crystal & symmetry & theory & remark & result \\
\hline
MoB2O4 & R-3m & ML-r²SCAN+rVV10 & - & isotropic average of the lattice thermal conductivity tensor at 300 K without isotopic disorder (phonon Boltzmann equation, r2SCAN meta-GGA) 98 W/m-K \\
BaGe$_{0.5}$Sn$_{0.5}$O$_{3}$/Ca$_{0.5}$Pb$_{0.5}$Zr$_{0.5}$Sn$_{0.5}$O$_{3}$ heterojunction, pseudomorphic on KTa$_{0.25}$Nb$_{0.75}$O$_{3}$(001) & - & an ML model of a dielectric-dependent hybrid with spin–orbit coupling & this method failed a lab check & hole barrier from BaSn$_{0.5}$Ge$_{0.5}$O$_{3}$ into Ca$_{0.5}$Pb$_{0.5}$Zr$_{0.5}$Sn$_{0.5}$O$_{3}$ -1.10 eV \\
LuNi2Cu2Sc & Cmmm & ML-r2SCAN & - & electron-phonon resistivity at 300 K 13.8 μΩ·cm \\
Nb$_{3}$Au/AlGaN$_{2}$(0001) Schottky contact & - & ML-r²SCAN with HSE06 band edges & this method failed a lab check & Schottky barrier height for electrons 1.03 eV \\